Estimates, from a fitted model

# ML-estimated Poisson's ratio; ML-estimated incompressibility [gigapascals]; ML-estimated shear modulus [GPa]; ML-estimated Debye characteristic temperature [K]; ML-estimated elastic modulus E [GPa]
Sm2SrGa2O7: 0.27, 159, 83, 500, 206
CaDy2Cr2O7: 0.27, 181, 98, 530, 239
Ge2OSc9V8: 0.28, 101, 49.1, 390, 127
Cs3Lu(PO4)2: 0.27, 48.4, 25.6, 280, 63
IrNV [Im-3m]: 0.29, 302, 141, 460, 352
Si2Hg4Cu2H2S11: 0.32, 47.8, 19.3, 210, 51
EuGd6Ti6FeO24: 0.29, 189, 87, 500, 224
Ti2IrS [P6_3/mmc]: 0.31, 181, 77, 340, 201
germanium(II) oxide (GeO) [Fm-3m]: 0.22, 48.9, 39.2, 380, 92
scandium triiodide (ScI3): 0.24, 13.9, 9.2, 130, 23.5
MnBi4: 0.35, 35.6, 12.6, 110, 33.9
LuSc4Al8: 0.21, 91, 61, 470, 147
Sr8La2PrTa5O25: 0.29, 124, 60, 390, 154
MgGeP2: 0.30, 71, 32.9, 400, 87
Co3ZnB2: 0.27, 226, 117, 590, 298
V3C2: 0.24, 274, 162, 760, 397
VPdW: 0.33, 243, 89, 350, 240
HoNbMo: 0.35, 118, 36.0, 230, 99
LaP2Rh2Ge: 0.30, 134, 64, 350, 170
SnVPd2 [Fm-3m]: 0.40, 146, 35.2, 200, 99
Ta0.86W0.14C: 0.24, 354, 216, 580, 509
Dy6CuSnO12: 0.30, 155, 68, 400, 180
Ba5ZnO6: 0.30, 81, 34.7, 290, 92
Sr2NiCoS2: 0.28, 64, 32.8, 290, 86
Cu6Al5: 0.28, 119, 59, 420, 155
K3YbSe3O12: 0.28, 33.0, 16.3, 270, 42.4
NBr [I4/mmm]: 0.29, 7.7, 4.42, 120, 11.5
H2Sc3Si2N3: 0.24, 107, 75, 590, 191
Ca0.98Mg0.02MnO3: 0.25, 178, 103, 640, 246
Cu3Sb: 0.35, 101, 34.6, 260, 98
Sr4Cl5.5F0.5O: 0.29, 42.3, 19.6, 260, 49.9
Eu3SbO7: 0.28, 151, 73, 400, 189